Properties predicted by machine learning for possibly hypothetical materials:

When Hf3S4 (space group No. 25) is calculated with ML-DFT-r2SCAN, the resistivity ρ at 300 K is 54 uOhm cm.
When Hf2BeN2 (space group R3m) is calculated with ML-DFT-r2SCAN, the resistivity ρ at 300 K is 23.0 uOhm cm.
We ran ML-DFT-PBEsol on Ca2In3P2Rh2Sr (space group No. 38) and found that its resistivity ρ at 300 K is 41.3 uOhm cm.
When Cu5Pd3Sc (space group No. 44) is calculated with ML-DFT-r2SCAN, the resistivity ρ at 300 K is 9.3 uOhm cm.
We ran ML-DFT-r2SCAN on MoZn (space group No. 71) and found that its resistivity ρ at 300 K is 16.3 uOhm cm.
We ran ML-DFT-r2SCAN on C2InTaTi2 (space group No. 194) and found that its resistivity ρ at 300 K is 18.2 uOhm cm.
We ran ML-DFT-PBEsol on Ba2IrSi (space group R3m) and found that its resistivity ρ at 300 K is 55 uOhm cm.
When Ag3Ga4Sn4 (space group No. 217) is calculated with ML-PBEsol + spin-orbit coupling, the resistivity ρ at 300 K is 30.6 uOhm cm.
When AlCuLa (space group No. 40) is calculated with ML-DFT-r2SCAN, the resistivity ρ at 300 K is 96 uOhm cm.
When GeHf2 (space group No. 189) is calculated with ML-DFT-r2SCAN, the resistivity ρ at 300 K is 31.7 uOhm cm.
When N5Sc4 (space group No. 12) is calculated with ML-DFT-r2SCAN, the resistivity ρ at 300 K is 68 uOhm cm.
We ran ML-DFT-r2SCAN on Y2SnSe (space group I41/amd) and found that its resistivity ρ at 300 K is 36.3 uOhm cm.
When In4ScSi9 (space group No. 140) is calculated with ML-DFT-r2SCAN, the resistivity ρ at 300 K is 57 uOhm cm.
We ran ML-DFT-PBEsol on C4Fe2N (space group No. 227) and found that its resistivity ρ at 300 K is 55 uOhm cm.
When ThCu2Si2 (space group I4/mmm) is calculated with ML-PBEsol + spin-orbit coupling, the resistivity ρ at 300 K is 23.0 uOhm cm.
When Mo4Nb5Ti2 (space group No. 12) is calculated with ML-DFT-r2SCAN, the resistivity ρ at 300 K is 28.5 uOhm cm.